nickel containing dissolved niobium at 550 kelvin | ML-r2SCAN | free energy of segregation to grain boundaries: -0.62 eV
Li in Mo at 500 K | ML-r2SCAN | free energy of segregation to grain boundaries: -0.59 eV
platinum containing dissolved calcium at 450 kelvin | ML-r2SCAN | free energy of segregation to grain boundaries: -0.89 eV
copper containing dissolved bismuth at 400 kelvin | ML-r2SCAN | free energy of segregation to grain boundaries: -1.05 eV
copper containing dissolved strontium at 750 kelvin | ML-r2SCAN | free energy of segregation to grain boundaries: -1.94 eV
Ba in Al at 750 K | ML-r2SCAN | free energy of segregation to grain boundaries: -2.21 eV
aluminum containing dissolved lanthanum at 650 kelvin | ML-r2SCAN | free energy of segregation to grain boundaries: -1.80 eV
Ca-doped hcp-Co at 400 K | ML-r2SCAN | free energy of segregation to grain boundaries: -1.40 eV
silver containing dissolved lead at 400 kelvin | ML-r2SCAN | free energy of segregation to grain boundaries: -0.34 eV
rhodium containing dissolved strontium at 850 kelvin | ML-r2SCAN | free energy of segregation to grain boundaries: -1.80 eV
nickel containing dissolved ruthenium at 800 kelvin | ML-r2SCAN | free energy of segregation to grain boundaries: -0.23 eV
copper containing dissolved iron at 700 kelvin | ML-r2SCAN | free energy of segregation to grain boundaries: -0.14 eV
rhodium containing dissolved lead at 650 kelvin | ML-r2SCAN | free energy of segregation to grain boundaries: -0.87 eV
platinum containing dissolved technetium at 650 kelvin | ML-r2SCAN | free energy of segregation to grain boundaries: 0.01 eV
Mg in Ti at 850 K | ML-r2SCAN | free energy of segregation to grain boundaries: -0.17 eV
copper containing dissolved thallium at 850 kelvin | ML-r2SCAN | free energy of segregation to grain boundaries: -0.72 eV